Approximate values: calculated results with some random noise added.

Based on approximate r2SCAN (VASP, relaxed), the segregation energy from the bulk for B for Ge in the film (site 8, with 5 Ti and 2 Ge as neighbours) at a contact of amorphous Ti0.50Ge0.50 on Ge, sample 1 is estimated at about -0.6 eV.
The segregation energy from the bulk that approximate HSE06 + spin-orbit coupling assigns to the Al-doped a-Ti$_{0.50}$(Si,Ge)0.50/Si$_{0.5}$Ge$_{0.5}$ contact (wide sample 6, dopant on Si site 3 in plane 2, coordination: 2 Ge + 2 Si) is about -0.5 eV.
The approximate r2SCAN (VASP, relaxed) number for the segregation energy from the bulk of Si-site Al at the junction of amorphous Ti$_{0.50}$Si$_{0.50}$ with Si (sample no. 4, layer 2, site no. 4, local environment: 1 Ti, 4 Si) is -1.18 eV.
With the approximate HSE06 (Ansatz, unrelaxed, k points: 2, spin orbit: False) functional, the segregation energy from the bulk for Sb for Si in plane 5 (site 1, with 4 Si as neighbours) at a contact of amorphous Ti0.50Si0.50 on Si, sample 14 works out to about -0.29 eV.
In approximate r2SCAN (VASP, relaxed), the segregation energy from the bulk associated with the As-doped a-Ti$_{0.50}$Si$_{0.50}$/Si contact (sample 9, dopant on Si site 4 in plane 4, with 4 Si neighbors) is -0.25 eV.
For C in a void of the film (site 1, with 2 Ti and 2 Si as neighbours) at a contact of amorphous Ti0.50Si0.50 on Si, sample 7, we find the approximate r2SCAN (VASP, relaxed) segregation energy from the bulk to be -1.2 eV.
We report the approximate r2SCAN (VASP, unrelaxed, k points: 2, spin: False) segregation energy from the bulk for B for Si in plane 1 (site 3, with 3 Co and 2 Si as neighbours) at a contact of amorphous Co0.50Si0.50 on Si, sample 4 as -0.52 eV.
Next is the As-on-Ge defect in atomic layer 4 (site 3, next to 2 Ge and 2 Si atoms) of the Si$_{0.5}$Ge$_{0.5}$/amorphous Ti$_{0.50}$(Si,Ge)0.50 junction, sample 22, where approximate HSE06 + spin-orbit coupling puts the segregation energy from the bulk at about -0.3 eV.
